All results below come from a machine-learned surrogate that estimates what the named method would give; none is a calculation or measurement. Some random noise has been added.

System: a single Au interstitial and the Bi_Se substitutional defect in adjacent positions in the ZnSe lattice (remark: all defects neutral); functional: ML-predicted HSE06; defect-defect binding energy: 0.8 eV.
ML-predicted HSE06 | a pair of adjacent defects in rock-salt MgO comprising one vanadium atom in place of a host Mg atom and Ge on the Mg sublattice | complex binding energy (sum of the two neutral formation energies minus that of the neutral pair) | about 1.4 eV
We report the ML-predicted HSE06 pair binding energy (energy of the isolated neutral defects minus that of the neutral pair) for a pair of adjacent defects in zinc-blende AlAs comprising one F atom in place of a host As atom and one Cu atom in an interstitial position as 1.40 eV.
Based on ML-predicted HSE06, the complex binding energy (sum of the two neutral formation energies minus that of the neutral pair) for the 1NN complex of a single Sn vacancy with substitutional Pt on the Sn site in litharge-type SnO is estimated at -0.19 eV.
The value we adopt for the ML-predicted HSE06 neutral-state binding energy of a complex of one Li atom in an interstitial position and Sb substituting for O at nearest-neighbour separation in CeO2 is 1.7 eV.
